Estimated by a model fitted to DFT

## 4H-CSi, titanium–sulfur complex (TiSi–SSi)
ML-estimated DFT-HSE06 results
pair binding energy for neutral defects (energy released on pairing): 0.53 eV

## ZrO2 (P42/nmc), Ti migration by the interstitial mechanism, tetragonal, charge +4
estimated DFT-r2SCAN results
migration barrier: 2.45 eV

## HfO2 (Pca21), S on O's site next to Ti on Hf's site
surrogate DFT-HSE06 results
pair binding energy for neutral defects (energy released on pairing): 0.79 eV